Compound  Space group  System  Method  Remark  Result
monoclinic Ba3Pt3In  C2/m, No. 12  -  ML-PBEsol + spin-orbit coupling  -  resistivity ρ at 300 K 69 uOhm cm
crystalline VN on amorphous HfSiO4 with 4.5 O/nm² between them  -  -  ML-r²SCAN  a learned potential made the glass  work of separation with slabs frozen at the interface geometry 2.2 J/m2
Pt2Si contact to CdSe(000-1)  -  -  ML-r²SCAN  -  interfacial energy σ 1.1 J/m2
monoclinic Cs2MnP2Se6  P2_1/c, No. 14  -  ML-r2SCAN+rVV10 and PBEsol+U  -  high-frequency relative permittivity 5.5
trigonal Pt2MgTe3  P-3m1, No. 164  -  ML-HSE  -  predicted bandgap energy 0.0 eV
monoclinic Ca2NiIrO6  P2_1/c, No. 14  -  ML-r2SCAN+U  without LO-TO splitting  highest optical phonon frequency at Γ 726 cm^-1
monoclinic Fe2Sb3Te  Pm, No. 6  (210) surface plane  ML-RPBE  -  ΔE_H (RPBE) 0.0 eV
MgPd contact to 3C-SiC(110)  -  -  ML-r²SCAN  -  interfacial energy σ 2.2 J/m2